Surrogate-model predictions

Migration of the Pt interstitial in zinc blende BAs (F-43m, no. 216) (q = 0) was studied in ML-estimated r2SCAN meta-GGA, where its migration barrier equals 1.21 eV. W migration by the interstitial mechanism in Si (Fd-3m) (diamond-cubic, charge +2) was studied in ML-r2SCAN meta-GGA, where its migration barrier equals 1.64 eV. Within ML-estimated r2SCAN meta-GGA, migration of the Cr interstitial in hexagonal BN (P6_3/mmc, no. 194) (q = 0) is found to have a migration barrier of 0.23 eV. Migration of the Cd interstitial in 3C-SiC (F-43m, no. 216) (q = +2) was studied in ML-HSE06 hybrid DFT, where its migration barrier equals 2.06 eV.